Estimates for ideal, clean interfaces

I41/amd titanium dioxide (101) covered by Ama2 Sr2SnS4(100) by ML-estimated r²SCAN+rVV10 → ideal work of separation 0.6 J m⁻²
Fm-3m iridium(111) covered by Fm-3m Co2MnAl(100) by ML-estimated r²SCAN+rVV10 → ideal work of separation 5.6 J m⁻²
P63/mmc Ti(10-10) on R-3m Bi2Te2S(0001) by ML-estimated r²SCAN+rVV10 (remark: this method failed a lab check: work of separation) → ideal work of separation 2.5 J m⁻²
F-43m copper(I) iodide (110) covered by P6222 tantalum digermanide (0001) by ML-estimated r²SCAN+rVV10 (remark: this method failed a lab check: work of separation) → ideal work of separation 1.1 J m⁻²
R-3c ferric oxide (0001) covered by P4/mmm PdHg(110) by ML-estimated r²SCAN+rVV10 (remark: this method failed a lab check: work of separation) → ideal work of separation 1.3 J m⁻²
Pmn21 AgCd2GaS4(110) covered by P63mc zinc oxide (0001)B by ML-estimated r²SCAN+rVV10 → ideal work of separation 1.1 J m⁻²
R-3m RbTmO2(10-11) covered by Fd-3m silicon(111) by ML-estimated r²SCAN+rVV10 → ideal work of separation 0.8 J m⁻²
Pnma copper antimony disulfide (100) covered by I4/mmm titanium trialuminide (101) by ML-estimated r²SCAN+rVV10 (remark: this method failed a lab check: work of separation) → ideal work of separation 2 J m⁻²
P4/mmm TaRu(110) on Fd-3m LaMg2(100) by ML-estimated r²SCAN+rVV10 → ideal work of separation 2.7 J m⁻²
C2/c Cu6Sn5(001) on Fm-3m MgS(100) by ML-estimated r²SCAN+rVV10 (remark: this method failed a lab check: work of separation) → ideal work of separation 0.6 J m⁻²
P6/mmm yttrium diboride (10-11) covered by P-421c Pd4Se(001) by ML-estimated r²SCAN+rVV10 → ideal work of separation 4 J m⁻²
R3m cesium germanium iodide (11-20) covered by Fm-3m thorium monoselenide (100) by ML-estimated r²SCAN+rVV10 (remark: this method failed a lab check: work of separation) → ideal work of separation 0.4 J m⁻²